Q: What does ML-r2SCAN give for LaZrGaIn [Amm2]?
A: The T_Debye is 259 K.

Task: estimate the ML-r2SCAN result for Y2Co3NiGeIr3 [Pmm2].
Answer: T_Debye 312 K